# Learned estimates of DFT results (not calculations)

ML-HSE06 on a learned potential's paths run on Sr5Sb4O15 in P-3m1, vacancy-mediated Sr self-diffusion, ion charge: 2, path: the easiest finished: migration energy = 1.30 eV
ML-HSE06 on a learned potential's paths run on potassium bismuthate (KBiO3) in I4/mcm, vacancy-mediated K self-diffusion, ion charge: 2, path: the easiest finished: migration energy = 1.18 eV
ML-r2SCAN on a learned potential's paths run on Ni-Pt-Ga compound Ni2Pt5Ga in Pbam, vacancy-mediated Pt self-diffusion, path: the easiest finished: migration energy = 1.17 eV
ML-r2SCAN on a learned potential's paths run on barium titanium trisulfide (BaTiS3) in Pm-3m, vacancy-mediated S self-diffusion, ion charge: -2, path: the easiest finished: migration energy = 0.61 eV
ML-HSE06 on a learned potential's paths run on C24H26N6O4 in P-1, vacancy-mediated O self-diffusion, ion charge: -2, path: the easiest finished: migration energy = 1.12 eV
ML-HSE06 on a learned potential's paths run on BaSrCaTeO6 in Cmc21, Te migration by the interstitial mechanism, charge: 4, path: the easiest finished: migration energy = 0.90 eV
ML-r2SCAN on a learned potential's paths run on AcBi2B6Rh6 in P4/mmm, B migration by the vacancy mechanism, path: the easiest finished: migration energy = 2.18 eV
ML-r2SCAN+U on a learned potential's paths run on Hf3TiSi4O16 in P-4m2, vacancy-mediated Ti self-diffusion, ion charge: 2, path: the easiest finished: migration energy = 2.94 eV
ML-HSE06 on a learned potential's paths run on dibarium stannate (Ba2SnO4) in Cm, vacancy-mediated Ba self-diffusion, ion charge: 2, path: the easiest finished: migration energy = 1.24 eV
ML-r2SCAN+U on a learned potential's paths run on LiPtFeF6 (lithium platinum iron fluoride) in P321, vacancy-mediated Li self-diffusion, ion charge: 1, path: the easiest finished: migration energy = 0.75 eV
ML-r2SCAN on a learned potential's paths run on Ni4Al3B2 (nickel aluminum boride) in R3m, vacancy-mediated B self-diffusion, path: the easiest finished: migration energy = 1.33 eV
ML-r2SCAN+rVV10 on a learned potential's paths run on CdInPS in R3m, Cd migration by the vacancy mechanism, charge: 2, path: the easiest finished: migration energy = 1.00 eV